Values estimated by a neural network (not simulated directly):

With ML-r2SCAN+rVV10, we obtain for Cu(001) on top of Ca-terminated orthorhombic perovskite-structured CaZrO₃(010) (remark: this method failed a lab check) a separation work of 1.09 J/m².
Calculations on CuPd(110) on top of calcium hexaboride-structured LaB₆(111) with ML-r2SCAN+rVV10 (remark: this method failed a lab check) yield a separation work of 2.51 J/m².
Calculations on Ir(001) on top of Co2Si-structured Ni₂Si(100) with ML-r2SCAN+rVV10 (remark: this method failed a lab check) yield a separation work of 4.70 J/m².
With ML-r2SCAN+rVV10, we obtain for Sn(100) on top of delafossite-structured PtCoO₂(01−12) (remark: this method failed a lab check) a separation work of 1.55 J/m².
Calculations on Mo(110) on top of C49-structured HfSi₂(111) with ML-r2SCAN+rVV10 (remark: this method failed a lab check) yield a separation work of 4.04 J/m².
With ML-r2SCAN+rVV10, we obtain for RuAl(110) on top of Ti-terminated 312 MAX-structured Ti₃SiC₂(0001) (remark: this method failed a lab check) a separation work of 4.98 J/m².
Calculations on Nb(110) on top of Hf-terminated aluminium diboride-structured HfB₂(0001) with ML-r2SCAN+rVV10 (remark: this method failed a lab check) yield a separation work of 4.55 J/m².
Calculations on AgMg(110) on top of anti-CdI2-structured Ta₂C(01−11) with ML-r2SCAN+rVV10 (remark: this method failed a lab check) yield a separation work of 2.42 J/m².
With ML-r2SCAN+rVV10, we obtain for Hf(0001) on top of fluorite-structured SrF₂(111) (remark: this method failed a lab check) a separation work of 0.72 J/m².
With ML-r2SCAN+rVV10, we obtain for AgMg(110) on top of SiO₂(100) (rutile type) (remark: this method failed a lab check) a separation work of 0.35 J/m².
With ML-r2SCAN+rVV10, we obtain for Co(0001) on top of orthorhombic perovskite-structured LaGaO₃(120) (remark: this method failed a lab check) a separation work of 1.47 J/m².
With ML-r2SCAN+rVV10, we obtain for Cr(110) on top of β-NaFeO2-structured MgSiN₂(100) (remark: this method failed a lab check) a separation work of 2.66 J/m².
With ML-r2SCAN+rVV10, we obtain for Ba(110) on top of pseudobrookite-structured Ta₃N₅(110) (remark: this method failed a lab check) a separation work of 1.57 J/m².
Calculations on TiAl(101) on top of Sc-terminated aluminium diboride-structured ScB₂(0001) with ML-r2SCAN+rVV10 (remark: this method failed a lab check) yield a separation work of 3.12 J/m².
With ML-r2SCAN+rVV10, we obtain for Au(001) on top of FeB-structured TiSi(001) (remark: this method failed a lab check) a separation work of 2.81 J/m².
Calculations on Ga(010) on top of β-NaFeO2-structured MgSiN₂(100) with ML-r2SCAN+rVV10 (remark: this method failed a lab check) yield a separation work of 1.82 J/m².
Calculations on Cu₃Au(111) on top of FeB-structured TiSi(001) with ML-r2SCAN+rVV10 (remark: this method failed a lab check) yield a separation work of 2.83 J/m².
Calculations on Al(111) on top of fluorite-structured PbF₂(110) with ML-r2SCAN+rVV10 (remark: this method failed a lab check) yield a separation work of 0.66 J/m².
Calculations on Os(0001) on top of WSi-terminated W5Si3-structured W₅Si₃(110) with ML-r2SCAN+rVV10 (remark: this method failed a lab check) yield a separation work of 5.45 J/m².
With ML-r2SCAN+rVV10, we obtain for Pt(001) on C-ended W2C(110) (ζ-Fe2N structure) (remark: this method failed a lab check) a separation work of 3.93 J/m².
With ML-r2SCAN+rVV10, we obtain for La(111) on top of lithiophosphate-structured Li₃PO₄(010) (remark: this method failed a lab check) a separation work of 0.72 J/m².
Calculations on Sb(0001) on B-ended Mo2B(001) (CuAl2 structure) with ML-r2SCAN+rVV10 (remark: this method failed a lab check) yield a separation work of 1.21 J/m².
With ML-r2SCAN+rVV10, we obtain for La(111) on top of ZrO₂(111) (baddeleyite type) (remark: this method failed a lab check) a separation work of 1.62 J/m².
With ML-r2SCAN+rVV10, we obtain for Zn(0001) on top of Sr-terminated orthorhombic perovskite-structured SrZrO₃(010) (remark: this method failed a lab check) a separation work of 0.82 J/m².
With ML-r2SCAN+rVV10, we obtain for Ir(001) on PbF2(111) (fluorite structure) (remark: this method failed a lab check) a separation work of 0.96 J/m².
Calculations on Co(0001) on Ni2B(112) (CuAl2 structure) with ML-r2SCAN+rVV10 (remark: this method failed a lab check) yield a separation work of 4.27 J/m².
Calculations on CuPd(110) on top of W-terminated tungsten carbide-structured WC(0001) with ML-r2SCAN+rVV10 (remark: this method failed a lab check) yield a separation work of 4.67 J/m².
With ML-r2SCAN+rVV10, we obtain for Li(110) on top of Co-terminated FeSi-structured CoSi(111) (remark: this method failed a lab check) a separation work of 2.42 J/m².
With ML-r2SCAN+rVV10, we obtain for Y(0001) on top of trigonal boria-structured B₂O₃(01−11) (remark: this method failed a lab check) a separation work of 1.22 J/m².
With ML-r2SCAN+rVV10, we obtain for NiAl(110) on top of X1 oxyorthosilicate-structured La₂SiO₅(−101) (remark: this method failed a lab check) a separation work of 1.05 J/m².
With ML-r2SCAN+rVV10, we obtain for CoAl(110) on top of fluorite-structured PbF₂(110) (remark: this method failed a lab check) a separation work of 0.78 J/m².
With ML-r2SCAN+rVV10, we obtain for Cu(111) on top of SiO₂(001) (α-cristobalite type) (remark: this method failed a lab check) a separation work of 1.62 J/m².